# Output of a DFT surrogate for materials that may not exist (not calculations)

P on the Si site in Ca<sub>2</sub>Si<sub>5</sub>P<sub>8</sub> [Pmn2<sub>1</sub>, orthorhombic] was studied in ML-DD-RSH-CAM (remark: further charges may be stable), where its (0/-) acceptor level above the valence band equals 1.4 eV.
the Al<sub>2</sub>O<sub>3</sub>/crystalline Hf<sub>3</sub>AlC<sub>4</sub> interface was studied in ML-r2SCAN (remark: a learned potential made the glass), where its unrelaxed work of adhesion equals 3.0 J/m².
Within ML-r2SCAN+U, Fe<sub>6</sub>Sb<sub>6</sub>O<sub>17</sub> [P6/m, hexagonal] is found to have an average electron effective mass of 6 m₀.
Pb at the Bi position in Bi<sub>2</sub>Se<sub>3</sub> [Pnma, orthorhombic] was studied in an ML model of the study of a defect (r2SCAN+rVV10, against HSE06's band edges) (remark: further charges may be stable), where its E<sub>f</sub>(defect) at E<sub>F</sub> = (E<sub>V</sub> + E<sub>C</sub>)/2 for the most favorable chemical potentials equals 0.3 eV.